Estimated by a model fitted to DFT

| crystal | symmetry | system | method | remark | result |
|---|---|---|---|---|---|
| 4H-silicon carbide | No. 186 | As_Si-Li_C complex | ML-hybrid DFT (HSE06) | shallow levels aren't counted | transition level above valence band (-1/-2) 2.02 eV |
| monoclinic HfO2 | P21/c | Li on Hf's site next to interstitial Cu | estimated hybrid DFT (HSE06) | - | binding energy (positive if they attract) (between neutral defects) 7.24 eV |
| GaN | P63mc | Co migration by the interstitial mechanism, wurtzite, charge +3 | surrogate DFT (r2SCAN) | - | migration barrier 1.98 eV |
| monoclinic ZrO2 | P21/c | Nb on Zr's site next to interstitial C | ML-predicted hybrid DFT (HSE06) | shallow levels aren't counted | transition level above valence band (+5/+1) 2.62 eV |